Values estimated by a neural network for known or invented materials (not simulated directly).

We ran ML-r2SCAN+rVV10 on HoAuF8 in P21/m (remark: 4f levels left out) and found that its predicted band gap with spin-orbit coupling is 2.3 eV.